# A fitted model's guesses for materials that may not exist (not first-principles results)

| crystal | method | Ec − EF at the interface [eV] |
|---|---|---|
| Os (0001) deposited on diamond-type C (110) | ML-r2SCAN+rVV10 with HSE06 band edges | 4.18 |
| Au (001) deposited on AlN (10−10) | ML-r2SCAN+rVV10 with HSE06 band edges | 3.43 |
| Al3Sc(111) on BeO(10−10) (wurtzite structure) | ML-r2SCAN+rVV10 with HSE06 band edges | 4.77 |
| Ag (001) deposited on corundum-type Ga2O3 (0001) | ML-r2SCAN+rVV10 with HSE06 band edges | 1.72 |
| Al(111) on SrF2(111) (fluorite structure) | ML-r2SCAN+rVV10 with HSE06 band edges | 2.43 |
| Pb (001) deposited on SnO2-terminated BaSnO3 (001) | ML-r2SCAN+rVV10 with HSE06 band edges | -0.16 |
| Ga(010) on CdF2(111) (fluorite structure) | ML-r2SCAN+rVV10 with HSE06 band edges | 0.26 |
| Mo (110) deposited on Sb2O3 (100) | ML-r2SCAN+rVV10 with HSE06 band edges | 1.11 |
| Os (0001) deposited on SrMoO4 (001) | ML-r2SCAN+rVV10 with HSE06 band edges | 1.17 |
| Fe (110) deposited on MoO3 (100) | ML-r2SCAN+rVV10 with HSE06 band edges | 0.38 |
| Os(0001) on Ga2O3(0001) (corundum structure) | ML-r2SCAN+rVV10 with HSE06 band edges | 1.99 |
| Cu(001) on LaGaO3(010) (orthorhombic perovskite structure) | ML-r2SCAN+rVV10 with HSE06 band edges | 2.84 |